Formula & Symmetry & Method & Interband ε2 (0.75 eV) \\
\hline
Ga$_{2}$Cu$_{9}$Sc & P$\bar{3}$m1 & ML-DFT-r2SCAN & 75 \\
Co$_{12}$NdB$_{6}$ & R$\bar{3}$m & ML-DFT-r2SCAN & 50.4 \\
Zn3AuMg & P63mc & ML-DFT-r2SCAN & 63 \\
SrCaMg12Si7 & P4/mmm & ML-DFT-r2SCAN & 0.81 \\
NbPtAl5 & P4/mmm & ML-DFT-r2SCAN & 29.1 \\
YFe$_{2}$Ca$_{6}$ & Fmmm & ML-DFT-r2SCAN & 38.7 \\
YZnIr$_{2}$Co$_{2}$Ti$_{2}$ & P$\bar{4}$m2 & ML-DFT-r2SCAN & 30.1 \\
Ir$_{2}$RuTi$_{3}$ & P4/mmm & ML-DFT-r2SCAN & 29.9 \\
Ba$_{3}$Ge$_{2}$SnSi & Imm2 & ML-DFT-r2SCAN & 17.4 \\
Te3Pd5Rh5O2 & Pmm2 & ML-DFT-r2SCAN & 44.7 \\
Zn$_{2}$Pt & I4/mmm & ML-DFT-r2SCAN & 26.8 \\
Sc$_{2}$YLiS$_{4}$ & P4/mmm & ML-DFT-r2SCAN & 3.30 \\
La$_{3}$Sc$_{15}$V$_{2}$AsAu$_{6}$ & C2/m & ML-DFT-r2SCAN & 40.2 \\
AgRh$_{2}$La$_{5}$ & I4/mcm & ML-DFT-r2SCAN & 63 \\
Ga$_{2}$Pd$_{3}$In & P6/mmm & ML-DFT-r2SCAN & 26.4 \\
Ga$_{3}$Pd$_{4}$In & R$\bar{3}$m & ML-DFT-r2SCAN & 15.2 \\